crystal; functional; remark; Young's modulus [GPa]
a-Si45C31N24 (at.%, 3.053 g/cm3); ML-r²SCAN+rVV10; a learned potential made the glass; 307
a-(TiO2)0.71(Ta2O5)0.239(Nb2O5)0.052; ML-r²SCAN+rVV10; a learned potential made the glass; 103
a-Zr13Te87; ML-r²SCAN+rVV10; a learned potential made the glass; 21.0
a-(SiO2)0.49(MgO)0.35(BaO)0.16; ML-r²SCAN+rVV10; a learned potential made the glass; 74
amorphous Y94Cu6 oxide; ML-r²SCAN+rVV10; a learned potential made the glass; 111
a-(SiO2)0.734(B2O3)0.146(La2O3)0.12; ML-r²SCAN+rVV10; a learned potential made the glass; 57
a-C33N46H21 (at.%, 2.581 g/cm3); ML-r²SCAN+rVV10; a learned potential made the glass; 279
amorphous As36Sb20S44; ML-r²SCAN+rVV10; a learned potential made the glass; 19.3
a-Sb50P7Se19S24; ML-r²SCAN+rVV10; a learned potential made the glass; 23.5
a-(HfO2)0.519(Sc2O3)0.244(Al2O3)0.237; ML-r²SCAN+rVV10; a learned potential made the glass; 146
a-(La2O3)0.754(SiO2)0.246; ML-r²SCAN+rVV10; a learned potential made the glass; 78
amorphous Te45Si34Ta13Al8 oxide; ML-r²SCAN+rVV10; a learned potential made the glass; 58
amorphous Fe66Co20B10W4; ML-r2SCAN meta-GGA; "a learned potential made the glass; the modulus is about 15% above a fully relaxed glass's"; 163
Y49Ni43La8 metallic glass; ML-r2SCAN meta-GGA; "a learned potential made the glass; the modulus is about 15% above a fully relaxed glass's"; 44.5
a-(TeO2)0.495(SiO2)0.407(Al2O3)0.099; ML-r²SCAN+rVV10; a learned potential made the glass; 55
a-(Ga2O3)0.383(In2O3)0.357(GeO2)0.261; ML-r²SCAN+rVV10; a learned potential made the glass; 105
a-(In2O3)0.88(Bi2O3)0.12; ML-r²SCAN+rVV10; a learned potential made the glass; 96
Ga67Ge33 metallic glass; ML-r²SCAN+rVV10; a learned potential made the glass; 75
a-(In2O3)0.515(WO3)0.424(SnO2)0.061; ML-r²SCAN+rVV10; a learned potential made the glass; 84
a-Hf31Ge5Se64; ML-r²SCAN+rVV10; a learned potential made the glass; 47.0
a-(SiO2)0.658(La2O3)0.242(MgO)0.099; ML-r²SCAN+rVV10; a learned potential made the glass; 78
a-Ge9Si28Te8S55; ML-r²SCAN+rVV10; a learned potential made the glass; 14.5
Ga60Ti6P34 metallic glass; ML-r2SCAN meta-GGA; "a learned potential made the glass; the modulus is about 15% above a fully relaxed glass's"; 86
a-(In2O3)0.471(SiO2)0.309(SnO2)0.221; ML-r²SCAN+rVV10; a learned potential made the glass; 100
amorphous Zn45Co42Ta13 oxide; ML-r²SCAN+rVV10; a learned potential made the glass; 94
a-Bi87C3N4H6 (2.258 g/cm3); ML-r²SCAN+rVV10; a learned potential made the glass; 37.3
a-(TiO2)0.63(Al2O3)0.315(Ta2O5)0.055; ML-r²SCAN+rVV10; a learned potential made the glass; 138
amorphous Ge6Te84Se10; ML-r²SCAN+rVV10; a learned potential made the glass; 18.6
a-Si62N5H33 (at.%, 1.787 g/cm3); ML-r²SCAN+rVV10; a learned potential made the glass; 52.6
amorphous In50Al30Zr20 oxide; ML-r²SCAN+rVV10; a learned potential made the glass; 120
amorphous Co63Y37 oxynitride with 11% N; ML-r²SCAN+rVV10; a learned potential made the glass; 102
a-Ge21As28S51; ML-r²SCAN+rVV10; a learned potential made the glass; 20.0